Within ML-r²SCAN, BaCuV2O7 in P-1 is found to have a highest phonon frequency of 992 cm-1. Hf2TiC3 in P-3m1 was studied in ML-r²SCAN, where its highest phonon frequency equals 718 cm-1. Within ML-r²SCAN+U, Rb2CoCl4 in I4/mmm is found to have a highest phonon frequency of 285 cm-1. Within ML-r²SCAN, Sc₂AlBiS₆ in P2₁/m is found to have a highest phonon frequency of 497 cm-1. Within ML-r²SCAN, LaHf3N4 in P63/mmc is found to have a highest phonon frequency of 583 cm-1. K₁₄Te₆As₄Pd₃Pt₂ in P2₁/c was studied in ML-r²SCAN+rVV10, where its highest phonon frequency equals 252 cm-1. Within ML-r²SCAN, Sr2CdBaO2Se2 in P-3m1 is found to have a highest phonon frequency of 512 cm-1. Within ML-r²SCAN+U, GeOsF6 in P-1 is found to have a highest phonon frequency of 665 cm-1. LuCoO₃ in Pnma was studied in ML-r²SCAN+U, where its highest phonon frequency equals 703 cm-1. Within ML-r²SCAN, BaSrHoTaS₆ in P-1 is found to have a highest phonon frequency of 423 cm-1. Within ML-r²SCAN, ordered Ba₀.₅Ca₀.₅VO₄ in Pnma is found to have a highest phonon frequency of 1057 cm-1. Within ML-r²SCAN, RbLi₆(BO₃)₂F in Pnma is found to have a highest phonon frequency of 1381 cm-1. Y₂MnZnNi₄O₁₁ in Imm2 was studied in ML-r²SCAN+U, where its highest phonon frequency equals 680 cm-1. Within ML-r²SCAN+rVV10, SrSnS₃ in Pnma is found to have a highest phonon frequency of 348 cm-1. Within ML-r²SCAN, LiMg₃SbO₆ in R-3c is found to have a highest phonon frequency of 757 cm-1. Na₂Se₂ in P6₃/mmc was studied in ML-r²SCAN+rVV10, where its highest phonon frequency equals 254 cm-1. YGe in Pnma was studied in ML-r²SCAN, where its highest phonon frequency equals 220 cm-1. Within ML-r²SCAN, LiHSO₃ in P2₁2₁2₁ is found to have a highest phonon frequency of 3093 cm-1. As2O5 in Cm was studied in ML-r²SCAN, where its highest phonon frequency equals 1003 cm-1. Within ML-r²SCAN+U, Mg(BF₄)F in C2/c is found to have a highest phonon frequency of 1220 cm-1. Within ML-r²SCAN+rVV10, GeSbS in P222₁ is found to have a highest phonon frequency of 365 cm-1. Within ML-r²SCAN+U, ordered Ca₀.₅Sr₀.₅P₂O₆ in C2/c is found to have a highest phonon frequency of 1354 cm-1. YInTeO₆ in P-31c was studied in ML-r²SCAN, where its highest phonon frequency equals 730 cm-1. Within ML-r²SCAN, ordered Ba₀.₅Ca₅.₅Si₂Se₅ in P2₁/m is found to have a highest phonon frequency of 393 cm-1.